Crystal & Space group & System & Theory & Remark & Result \\
\hline
Ca4 Mg1 Te5 & C2 & - & ML-r²SCAN+rVV10 & - & valence-band hole effective mass 0.67 m_0 \\
amorphous Si63La21Mg16 oxynitride with 40% N & - & - & an ML model of a learned potential & - & density ρ 3.77 g/cm3 \\
Cd5Ag4Sn2Se5S6 & Cmce & Li on Cd's site & ML-r²SCAN with HSE06 band edges & further charges may be stable & (0/-) defect level above the top of the valence band 0.09 eV \\
Hg2 S3 Zn1 & Cc & - & ML-r2SCAN & - & directionally averaged lattice thermal conductivity κ_l at 300 K for a monoisotopic composition (Peierls–Boltzmann equation, r2SCAN) 0.65 W/(m K) \\
Ti(0001) on Sr-ended SrHfO3(010) (orthorhombic perovskite structure) & - & - & ML-r²SCAN+rVV10 with HSE06 band edges & - & Schottky barrier height for electrons 1.14 eV \\
As1 B1 & F-43m & interstitial hydrogen (H_i) & an ML model of the study of a defect (r²SCAN, against HSE06's band edges) & further charges may be stable & energy of formation of the defect with the Fermi energy at the gap centre, in the growth limit that favours it 3.07 eV \\
Ba2MnSb2 & Pnma & (100) surface, from the bulk band edges & ML-r²SCAN+rVV10 & - & IP 3.62 eV \\
SiAs2Te4 & R-3m & - & ML-r²SCAN+D4 & - & bulk modulus K 37.2 GPa \\
Bi3 Mg9 Pd4 Sn1 & P4/nmm & neutral magnesium vacancy defect (Vac_Mg), Mg-rich growth conditions & ML-r2SCAN & - & defect formation enthalpy ΔH_f 1.01 eV \\
LaY2In5Pd4Au2 & P4/mmm & - & ML-r2SCAN & - & predicted band gap E_g 0.00 eV \\
Be1 Hg1 Se2 & Pna21 & copper at the beryllium position (Cu_Be) & ML-r²SCAN with HSE06 band edges & further charges may be stable & (+/0) defect level above the top of the valence band 0.27 eV \\
amorphous SiO2/HfO2 with an oxide layer of 50% Ca and 50% W & - & - & ML-r2SCAN & a learned potential made the glass; this method failed a lab check; the HfO2 is largely crystalline & ΔV_th -0.493 V \\
P213 CoSi(100)/Fm-3m CoO(100) & - & - & ML-r²SCAN+rVV10 with HSE06 band edges & this method failed a lab check & Schottky barrier height for electrons 2.02 eV \\
Bi1 Pd1 Sr1 & F-43m & - & ML-r²SCAN+rVV10 & - & predicted band gap E_g 0.00 eV \\
Hf3Si2 on GaAs(110) & - & - & ML-r2SCAN & - & interfacial energy γ 0.77 J/m2 \\
Pt3In on a c-BN(110) substrate & - & - & ML-r2SCAN & - & interfacial energy γ 3.72 J/m2 \\
Li3LaS3 & R-3 & - & ML-r2SCAN & - & high-frequency dielectric constant 4.37 \\
Ba1 O5 Ra1 Yb2 & Immm & - & ML-r²SCAN+U & - & effective mass of electrons 20.6 m_0 \\
Cu1 Ga1 Mg2 S4 & Pmn21 & copper antisite on the gallium site (Cu_Ga) & ML-r²SCAN+rVV10 with HSE06 band edges & further charges may be stable & (0/-) defect level above the top of the valence band 1.16 eV \\
TaIr on a ZnO(10-10) substrate & - & - & ML-r²SCAN with HSE06 band edges & this method failed a lab check & Schottky barrier height for electrons -0.19 eV \\
In0.125Al0.8125Ga0.0625N/AlGaN (6.25% Al) heterostructure, pseudomorphic on AlN(0001) & - & - & ML-HSE06 + SOC & this method failed a lab check & barrier height for holes going from In0.125Al0.8125Ga0.0625N to Al0.0625Ga0.9375N -0.43 eV \\
Mo & Im-3m & dilute Al solute & ML-r2SCAN & - & enthalpy of dissolution of the solute from its elemental form -0.65 eV \\
N1 Sc3 Zr1 & P3m1 & - & ML-r2SCAN & - & predicted band gap E_g 0.00 eV \\
NaSbO3/SrGeO3 heterostructure, pseudomorphic on Ba0.5Pb0.5Hf0.75Ti0.25O3(001) & - & - & an ML model of a dielectric-dependent hybrid + SOC & this method failed a lab check & barrier height for electrons going from NaSbO3 to SrGeO3 -0.03 eV \\
P63/mmc Ti(10-11)/P4/nmm AgLaOS(001) & - & - & ML-r²SCAN+rVV10 with HSE06 band edges & this method failed a lab check & Schottky barrier height for electrons 0.47 eV \\
orthorhombic BaSi2O5 & - & phosphorus at the silicon position (P_Si), at the chemical potential limit most favorable to the defect & ML-r²SCAN with HSE06 band edges & further charges may be stable & energy of defect formation with the Fermi level at the gap centre 0.33 eV \\
Bi1 Ca7 O18 Pt3 Sb1 & P-1 & - & ML-HSE06 & - & predicted band gap E_g 1.78 eV \\
Mg2HfO4 & Cm & - & ML-r2SCAN & - & ε_∞ (r2SCAN) 3.36 \\
In(101) coating on VSi-terminated V3Si(001) (A15 type) & - & - & ML-r²SCAN+rVV10 & this method failed a lab check & interface separation energy 2.44 J/m2 \\
B6 In2 Mn6 O1 V5 & P-6m2 & - & ML-PBEsol & - & electrical resistivity at 300 K 64 μΩ-cm \\
amorphous (HfO2)0.876(Nb2O5)0.124 & - & - & ML-r²SCAN with HSE06's shift & a learned potential made the glass; this method failed a lab check & predicted band gap energy by the Tauc method 4.38 eV \\
amorphous Be0.9Mg0.1O/GaP heterojunction & - & - & ML-r²SCAN with hybrid band edges & a learned potential made the glass; this method failed a lab check & barrier height for electrons going from GaP to Be0.9Mg0.1O1 2.63 eV \\